formula; symmetry; theory; remark; result
ErTaRe2Ag3; #129; ML-DFT (r2SCAN); 4f moments left out; largest local moment 0.184 Bohr magnetons
ScAgBi2Si; #44; ML-DFT (r2SCAN); -; longitudinal sound velocity 3.44 km s⁻¹